Estimates, from a fitted model

# ML-estimated lattice constant c [nm]
PbNa2F4 (P4/ncc) = 0.959
Ti3NiCuMgO9 (R-3) = 1.507
BaPrSbO (P4/nmm) = 1.384
Hf0.9N0.1Pt6In (P4/mmm) = 0.899
MgYAs2Pd2 (I-42d) = 0.658
In2YbO4F (P4/mmm) = 0.936
Sn0.3Mn0.7O (R3m) = 1.011
Zn1.2Mn2.8O3 (I41/amd) = 1.092
ScPOsO (P4/nmm) = 0.810
Sn3Os2 (P-4c2) = 0.935
AuCeSi (P-6m2) = 0.713
Au6Fe6Zr (P6/mmm) = 0.559
YbHO2 (R-3m) = 1.043
CdDySi (P6_3/mmc) = 0.526
Hf12Er2As7 (P6_3/m) = 0.567
K0.52Sr0.48Fe2As2 (I4/mmm) = 1.500